Calculated results with some random noise added

formula  space group  system  theory  binding energy (attraction positive) for Ca_Hf(-2) + S_O(+2) → Ca_Hf–S_O(0) [eV]
monoclinic HfO2  P21/c  Ca in place of one Hf atom paired with S at an O site  approximate HSE06  1.42